| Compound | Symmetry | Case | Functional | Remark | Result |
|---|---|---|---|---|---|
| NaSrPS4 | P21/m | - | ML-GW (G₀W₀@HSE06) | - | estimated VBM–CBM gap 4.78 eV |
| R-3m KLaS2(10-14) on C2/c Bi2Se3O10(100) | - | - | ML-r²SCAN+rVV10 with HSE06 band edges | - | barrier height for holes going from KLaS2 to Bi2Se3O10 1.82 eV |
| GaN(10-10) covered by VGe2 | - | - | ML-r²SCAN with HSE06 band edges | this method failed a lab check | electron Schottky barrier 0.75 eV |
| KTlBr4(111) slab | Fddd | - | ML-r²SCAN+rVV10 | - | E_surf 0.15 J m-2 |
| trigonal SiO2(01-11) covered by LiH(100) | - | - | ML-r²SCAN+rVV10 with HSE06 band edges | - | barrier height for holes going from LiH to SiO2 3.28 eV |
| Ba2V2O7 | C2/m | - | ML-PBEsol+U | - | high-frequency dielectric constant ε_∞ 3.39 |
| SiO2-Ta2O5-Sc2O3 glass (molar ratio 69.3:23.5:7.2) | - | - | ML-r2SCAN | a learned potential made the glass | formation energy -3.00 eV atom⁻¹ |
| Mo3OS5 | Cmc21 | - | ML-HSE06 | - | static k value 10.8 |
| amorphous SiO2/HfO2 with a dipole layer of Ge oxide (3.6×10¹⁴ cations/cm²) | - | - | ML-r2SCAN | a learned potential made the glass; this method failed a lab check; the HfO2 is largely crystalline | shift in threshold voltage -0.060 V |
| AlGa3N4(010) [wurtzite (11-20)] covered by InGaSb2(112) [zincblende (110)] | - | - | ML-r²SCAN+rVV10 with HSE06 band edges | - | barrier height for holes going from InGaSb2 to AlGa3N4 2.14 eV |
| Ba2Zr(0001) slab | P-6m2 | - | ML-r2SCAN | - | E_surf 0.30 J m-2 |
| NaLi2P3Se4S7 | P-3m1 | vanadium-for-lithium substitution, in the growth that favours it most | ML-r²SCAN+rVV10 with HSE06 band edges | further charges may be stable | defect formation energy with E_F halfway between the VBM and CBM 1.53 eV |